According to ML-r2SCAN, the interface between crystalline HfTaC2 and amorphous HfO2 (remark: a learned potential made the glass) has a work per unit area to separate the interface without relaxation of 2.04 J m-2. According to ML-r2SCAN, NbPt on amorphous ZrO2 (remark: a learned potential made the glass) has a work per unit area to separate the interface without relaxation of 3.13 J m-2. According to ML-r2SCAN, the interface between IrCu and amorphous HfO2 (remark: a learned potential made the glass) has a work per unit area to separate the interface without relaxation of 1.73 J m-2. According to ML-r2SCAN, the interface between crystalline Ta3HfN4 and amorphous Al2O3 (remark: a learned potential made the glass) has a work per unit area to separate the interface without relaxation of 1.04 J m-2. According to ML-r2SCAN, the interface between ScTi and amorphous SiO2 (remark: a learned potential made the glass) has a work per unit area to separate the interface without relaxation of 3.65 J m-2. According to ML-r2SCAN, the interface between Ir and amorphous HfSiO4 (remark: a learned potential made the glass) has a work per unit area to separate the interface without relaxation of 0.90 J m-2. At the ML-r2SCAN level, the interface between largely disordered LaPt and amorphous Al2O3 (remark: a learned potential made the glass) shows a work per unit area to separate the interface without relaxation of 3.05 J m-2. At the ML-r2SCAN level, the interface between CuOs and amorphous Al2O3, with 4.5 interfacial O atoms per nm² (remark: a learned potential made the glass) shows a work per unit area to separate the interface without relaxation of 2.05 J m-2. At the ML-r2SCAN level, the interface between crystalline Ti3ZrN4 and amorphous HfSiO4 (remark: a learned potential made the glass) shows a work per unit area to separate the interface without relaxation of 1.14 J m-2. At the ML-r2SCAN level, the interface between crystalline NbRh and amorphous HfO2, with 2 interfacial O atoms per nm² (remark: a learned potential made the glass) shows a work per unit area to separate the interface without relaxation of 3.53 J m-2. At the ML-r2SCAN level, the interface between crystalline YZrN2 and amorphous HfSiO4, with 2 interfacial O atoms per nm² (remark: a learned potential made the glass) shows a work per unit area to separate the interface without relaxation of 2.83 J m-2. At the ML-r2SCAN level, the interface between BeMn and amorphous HfSiO4 (remark: a learned potential made the glass) shows a work per unit area to separate the interface without relaxation of 1.82 J m-2.